Estimates for ideal, clean interfaces

| crystal | theory | remark | work of separation [J m-2] |
|---|---|---|---|
| Nb$_2$Se (100) (C2/m) on top of SrMg (110) (Pm$\bar{3}$m) | surrogate r²SCAN+rVV10 | - | 1.37 |
| zinc silicon arsenide (110) (I$\bar{4}$2d) on top of yttrium chromite (001) (Pnma) | surrogate r²SCAN+rVV10 | - | 1.58 |
| iron (110) on top of silicon carbide (110) (zinc blende type) | surrogate r²SCAN+rVV10 | this method failed its lab check | 3.86 |
| SrSn$_2$As$_2$ (0001) (R$\bar{3}$m) on top of Hf$_3$Te$_2$ (001) (I4/mmm) | surrogate r²SCAN+rVV10 | - | 0.37 |
| Co$_2$MnSi (111) (Fm$\bar{3}$m) on top of RbDyO$_2$ (10$\bar{1}$1) (R$\bar{3}$m) | surrogate r²SCAN+rVV10 | this method failed a lab check: work of separation | 1.15 |
| Zr$_2$InN (0001) (P6$_3$/mmc) on top of FeCo (110) (Pm$\bar{3}$m) | surrogate r²SCAN+rVV10 | - | 4.7 |
| Pm-3m Cu3Au(110) on Pa-3 MgSe2(110) | surrogate r²SCAN+rVV10 | this method failed a lab check: work of separation | 1.68 |
| Pnma Cr3C2(001) on Cmc21 Ca3Ti2O7(100) | surrogate r²SCAN+rVV10 | this method failed a lab check: work of separation | 1.59 |
| diiron boride (001) (I4/mcm) on top of NdGa$_2$ (0001) (P6/mmm) | surrogate r²SCAN+rVV10 | - | 3.54 |
| aluminum arsenide (111)A (F$\bar{4}$3m) on top of copper(I) bromide (111)A (F$\bar{4}$3m) | surrogate r²SCAN+rVV10 | - | 1.21 |
| Cmcm SrSn(001) on I4/mmm Hf3Te2(001) | surrogate r²SCAN+rVV10 | - | 0.45 |
| nickel monoaluminide (110) on top of gallium oxide (100) (β-gallia type) | surrogate r²SCAN+rVV10 | this method failed a lab check: a work of adhesion's change between two substrates | 0.97 |
| NaScO$_2$ (0001) (R$\bar{3}$m) on top of ditellurium pentoxide (001) (P2$_1$) | surrogate r²SCAN+rVV10 | - | 0.83 |
| zirconium (0001) (P6$_3$/mmc) on top of RbSmS$_2$ (0001) (R$\bar{3}$m) | surrogate r²SCAN+rVV10 | this method failed a lab check: work of separation | 0.31 |
| indium (101) (I4/mmm) on top of gold (110) (Fm$\bar{3}$m) | surrogate r²SCAN+rVV10 | - | 2.13 |
| Nb$_3$B$_4$ (001) (Immm) on top of barium fluoride (110) (Fm$\bar{3}$m) | surrogate r²SCAN+rVV10 | this method failed a lab check: work of separation | 0.81 |